Os impurity in Pd at T = 400 K by ML-r²SCAN → free energy of segregation to grain boundaries -0.2 eV
Sb in Ru at 800 K by ML-r²SCAN → free energy of segregation to grain boundaries -0.8 eV
Nb impurity in Ni at T = 400 K by ML-r²SCAN → free energy of segregation to grain boundaries -0.6 eV
Al impurity in Ru at T = 550 K by ML-r²SCAN → free energy of segregation to grain boundaries -0.4 eV
Al impurity in W at T = 750 K by ML-r²SCAN → free energy of segregation to grain boundaries -0.5 eV
Sr in Ir at 700 K by ML-r²SCAN → free energy of segregation to grain boundaries -2.3 eV
Bi impurity in Ni at T = 800 K by ML-r²SCAN → free energy of segregation to grain boundaries -1.1 eV
Rh impurity in Ru at T = 600 K by ML-r²SCAN → free energy of segregation to grain boundaries -0.2 eV
Ge in hcp Co at 600 K by ML-r²SCAN → free energy of segregation to grain boundaries -0.3 eV
In impurity in Al at T = 900 K by ML-r²SCAN → free energy of segregation to grain boundaries -0.5 eV
Tc impurity in Cu at T = 900 K by ML-r²SCAN → free energy of segregation to grain boundaries -0.3 eV
H impurity in Au at T = 450 K by ML-r²SCAN → free energy of segregation to grain boundaries -0.1 eV
O impurity in Ag at T = 400 K by ML-r²SCAN → free energy of segregation to grain boundaries -0.4 eV
Os in W at 550 K by ML-r²SCAN → free energy of segregation to grain boundaries -1.2 eV
Sn in Pd at 700 K by ML-r²SCAN → free energy of segregation to grain boundaries -0.2 eV
Ge in Pd at 600 K by ML-r²SCAN → free energy of segregation to grain boundaries -0.6 eV
Ga in Ag at 800 K by ML-r²SCAN → free energy of segregation to grain boundaries -0.2 eV
N impurity in Au at T = 750 K by ML-r²SCAN → free energy of segregation to grain boundaries -0.3 eV
Be in Rh at 400 K by ML-r²SCAN → free energy of segregation to grain boundaries -0.6 eV
C in Ir at 450 K by ML-r²SCAN → free energy of segregation to grain boundaries -1.2 eV
Mg impurity in Ag at T = 600 K by ML-r²SCAN → free energy of segregation to grain boundaries -0.1 eV
Al impurity in Rh at T = 700 K by ML-r²SCAN → free energy of segregation to grain boundaries -0.2 eV
N impurity in Ni at T = 700 K by ML-r²SCAN → free energy of segregation to grain boundaries -0.8 eV
Zn impurity in Ta at T = 500 K by ML-r²SCAN → free energy of segregation to grain boundaries -0.8 eV